A fitted model's guesses for real and hypothetical materials (not simulated directly).

formula & functional & remark & effective workfunction Φ$_{eff}$ [eV] \\
\hline
largely disordered PtY electrode on amorphous SiO$_2$ & ML-r2SCAN & a learned potential made the glass; this method failed a lab check & 3.20 \\
La$_3$Tl electrode on amorphous Al$_2$O$_3$ & ML-r2SCAN & a learned potential made the glass; this method failed a lab check & 3.39 \\
largely disordered CdTc electrode on amorphous ZrO$_2$, with 4.5 interfacial O atoms per nm² & ML-r2SCAN & a learned potential made the glass; this method failed a lab check & 4.53 \\
BeGa on amorphous ZrO2 & ML-r2SCAN & a learned potential made the glass; this method failed a lab check & 3.74 \\
Ni$_3$Be electrode on amorphous SiO$_2$ & ML-r2SCAN & a learned potential made the glass; this method failed a lab check & 4.40 \\
crystalline Nb3Ir on amorphous HfO2 with 2 O/nm² between them & ML-r2SCAN & a learned potential made the glass; this method failed a lab check & 3.99 \\
HfTl electrode on amorphous HfO$_2$ & ML-r2SCAN & a learned potential made the glass; this method failed a lab check & 3.60 \\
PdZr electrode on amorphous Al$_2$O$_3$ & ML-r2SCAN & a learned potential made the glass; this method failed a lab check & 3.87 \\
Ag$_3$Nb electrode on amorphous HfO$_2$ & ML-r2SCAN & a learned potential made the glass; this method failed a lab check & 3.95 \\
crystalline ZrC electrode on amorphous ZrO$_2$ & ML-r2SCAN & a learned potential made the glass; this method failed a lab check & 4.39 \\
crystalline Mo3WN4 on amorphous ZrO2 & ML-r2SCAN & a learned potential made the glass; this method failed a lab check & 3.99 \\
Sb$_3$Au electrode on amorphous ZrO$_2$ & ML-r2SCAN & a learned potential made the glass; this method failed a lab check & 4.59 \\
crystalline Ir$_3$TiN$_4$ electrode on amorphous HfO$_2$ & ML-r2SCAN & a learned potential made the glass; this method failed a lab check & 4.50 \\
Sc$_3$Ru electrode on amorphous HfO$_2$ & ML-r2SCAN & a learned potential made the glass; this method failed a lab check & 3.33 \\
crystalline Pt3Rh on amorphous ZrO2 with 2 O/nm² between them & ML-r2SCAN & a learned potential made the glass; this method failed a lab check & 5.53 \\
HfNb on amorphous ZrO2 with 7 O/nm² between them & ML-r2SCAN & a learned potential made the glass; this method failed a lab check & 3.63 \\
CaIr on amorphous ZrO2 & ML-r2SCAN & a learned potential made the glass; this method failed a lab check & 3.59 \\
Pt$_3$Pb electrode on amorphous ZrO$_2$ & ML-r2SCAN & a learned potential made the glass; this method failed a lab check & 4.68 \\
largely disordered Nb$_3$W electrode on amorphous HfO$_2$, with 7 interfacial O atoms per nm² & ML-r2SCAN & a learned potential made the glass; this method failed a lab check & 4.14 \\
Ir$_3$Sb electrode on amorphous HfO$_2$ & ML-r2SCAN & a learned potential made the glass; this method failed a lab check & 4.75 \\
Al$_3$W electrode on amorphous Al$_2$O$_3$, with 2 interfacial O atoms per nm² & ML-r2SCAN & a learned potential made the glass; this method failed a lab check & 3.81 \\
crystalline Ag$_3$Ti electrode on amorphous ZrO$_2$ & ML-r2SCAN & a learned potential made the glass; this method failed a lab check & 3.83 \\
GaLa electrode on amorphous SiO$_2$ & ML-r2SCAN & a learned potential made the glass; this method failed a lab check & 3.06 \\
ZrSi3 on amorphous HfO2 with 2 O/nm² between them & ML-r2SCAN & a learned potential made the glass; this method failed a lab check & 3.88 \\
Zn3Pt on amorphous Al2O3 & ML-r2SCAN & a learned potential made the glass; this method failed a lab check & 3.91 \\
Rh3Zr on amorphous ZrO2 & ML-r2SCAN & a learned potential made the glass; this method failed a lab check & 4.37 \\
ReSi electrode on amorphous Al$_2$O$_3$, with 4.5 interfacial O atoms per nm² & ML-r2SCAN & a learned potential made the glass; this method failed a lab check & 4.61 \\
BiV electrode on amorphous ZrO$_2$ & ML-r2SCAN & a learned potential made the glass; this method failed a lab check & 4.25 \\
Be3Sr on amorphous HfSiO4 with 2 O/nm² between them & ML-r2SCAN & a learned potential made the glass; this method failed a lab check & 3.69 \\
crystalline PtVN$_2$ electrode on amorphous ZrO$_2$, with 2 interfacial O atoms per nm² & ML-r2SCAN & a learned potential made the glass; this method failed a lab check & 4.54 \\
Re$_3$Al electrode on amorphous HfO$_2$ & ML-r2SCAN & a learned potential made the glass; this method failed a lab check & 3.81 \\
crystalline Ni$_3$Ti electrode on amorphous ZrO$_2$ & ML-r2SCAN & a learned potential made the glass; this method failed a lab check & 3.95 \\